Estimates, from a fitted model

Table. ML-estimated bandgap [eV].
RbCd0.97Zn0.03AuS2, 2.77
HgF0.6C5.4N5H5S2, 3.21
Nd₀.₉La₀.₁ZnAsO, 1.71
PrCoSe₂ClO₆, 3.35
NaHf2BO6, 5.47
K₀.₆Cs₀.₄Fe₂As₂ (I4/mmm), 0.41
Gd(FeO₂)₃, 1.89
CsTb9(Hg2Te9)2, 0.93
Al0.22In0.78As0.76Sb0.24, 0.67
CoMoF₂O₃, 2.70
Fe₀.₈₉Sc₁.₁₁O₃, 2.17
OS, 3.51
V₃Co₂H₃O₁₂, 1.89
GaKSe₆Sn₂, 2.01
Nd3W(ClS2)3, 2.07
SrH₄C₂S₂N₂O₂, 4.09
La₃CuRhSe₇, 1.14
BaAg₂Si₀.₆Ge₀.₄Se₄, 1.73
TaAg₃Se₄, 2.26
Al2Si0.02Ge0.98Te, 1.62
Rb2Zn3Te4, 2.59
Mg₅Zn(In₂S₅)₃, 3.05
LiErNb₃HO₁₀, 3.67
Cs₀.₂Rb₀.₈GeCl₃, 3.88
CsTaMo₀.₀₁W₀.₉₉O₆, 3.51
La₃Bi₇Sb₃Cl₃O₁₈, 2.22
AgAl₀.₈₈Ga₀.₁₂Te₂, 2.07
Ca2Y2GePt2O11, 2.49
Gd2Sb6Pt3Se12S3, 0.88
Al₀.₉In₀.₁N, 4.96
Cd₀.₈₆Zn₀.₁₄S (P6₃mc), 2.56
Eu1.4Gd0.6O3, 4.02